Estimates from a network trained on simulations for materials that may not exist.

an ML model of a dielectric-dependent hybrid+SOC gives the junction between Ba₀.₅Ca₀.₅Sn₀.₅Ti₀.₅O₃ and K₀.₅Ag₀.₅Ta₀.₇₅Sb₀.₂₅O₃, strained to K₀.₅Na₀.₅Ta₀.₂₅Nb₀.₇₅O₃ (001) (remark: this method failed a lab check) an electron barrier from the first layer into the second of -1.00 eV.
ML-r2SCAN+rVV10 predicts that a La₄Ru₂Rh(110) slab in Fdd2 has a work function of 2.67 eV.